All values below are estimates from a machine-learned model of what the named method would give, not calculations or measurements. Some random noise has been added.

The surrogate hybrid DFT (HSE06) prediction for the binding energy for neutral defects (> 0 is attractive) of B on Ga's site next to interstitial H in CuAu-I ordered InGaAs2 (P-4m2, an ordered alloy) is 0.83 eV.
Next is WS2 monolayer containing an adsorbed titanium atom and chlorine occupying one S site as nearest neighbours, where surrogate hybrid DFT (HSE06) puts the binding energy (cost of moving the two defects far apart, all species neutral) at 3.5 eV.
Turning to an added chlorine atom on top of the layer directly beside an extra cobalt atom on the monolayer in WSe2 monolayer, the surrogate hybrid DFT (HSE06) association energy (energy released on pairing, with all species neutral) amounts to 3.41 eV.
For reference, the surrogate hybrid DFT (HSE06) E_bind (> 0 is attractive) for neutral defects for chlorine incorporated on the selenium sublattice neighboring the hydrogen interstitial in cubic ZnSe is 1.5 eV.
Density functional theory with surrogate hybrid DFT (HSE06) puts the binding energy Eb for neutral defects (> 0 is attractive) for Ga on In's site next to interstitial Ta in bixbyite In2O3 (Ia-3) at about 1.1 eV.
Property: binding energy of the complex (isolated defects minus complex) for neutral pair from neutral constituents; system: the (C_O + Auᵢ) complex in rhombohedral perovskite lanthanum aluminate; surrogate hybrid DFT (HSE06) value: 1.9 eV.
Question: For the Mn_{i}-Zr_{i} complex in 4H-carborundum, what is the E_bind (positive = bound) for neutral defects in surrogate hybrid DFT (HSE06)? Answer: 2.47 eV.
Going by surrogate hybrid DFT (HSE06), the pairing energy for neutral defects (energy released on pairing) for the Cu interstitial complexed with the Pt interstitial in wurtzite GaN should be 1.79 eV.
The binding energy (energy released when two neutral defects form a neutral pair) obtained with surrogate hybrid DFT (HSE06) for substitutional iron on the W site paired with an added chromium atom on top of the layer at nearest-neighbour distance in WS2 monolayer is 4.2 eV.
For La on Si's site next to Pd on Si's site in 3C-SiC (F-43m), we find the surrogate hybrid DFT (HSE06) binding energy (positive if they attract) (between neutral defects) to be about 0.7 eV.
Surrogate hybrid DFT (HSE06) pairing energy (neutral defects, energy cost of separating the pair) for the tellurium-gold pair (Te(C)–Au(Si)) in zincblende silicon carbide: 2.77 eV.
Using surrogate hybrid DFT (HSE06), we find that the binding energy E$_b$ (positive means attraction) for neutral defects for C on O's site next to Fe on Ga's site in β-Ga2O3 (C2/m) is 1.18 eV.
Estimated binding energy (positive if they attract) (between neutral defects) for the Cl_O–Ti_i center in rutile germanium dioxide (surrogate hybrid DFT (HSE06)): -0.8 eV.
For the neutral binding energy (referenced to the two isolated neutral defects, positive if pairing is favoured) for MoTe2 monolayer containing an extra boron atom on the monolayer and the Na_Te substitutional defect as nearest neighbours, the surrogate hybrid DFT (HSE06) value is about 1.98 eV.
Note that the surrogate hybrid DFT (HSE06) association energy (neutral pair from neutral constituents, positive = bound) for a missing oxygen atom complexed with a tantalum-for-zinc substitution in zinc(II) oxide (ZnO) is -0.08 eV.
For a system consisting of a rhenium dopant on a zirconium site complexed with interstitial cobalt (Re_Zr–Co_i) in baddeleyite (ZrO2), the surrogate hybrid DFT (HSE06) binding energy (positive if they attract) (between neutral defects) is 3.88 eV.
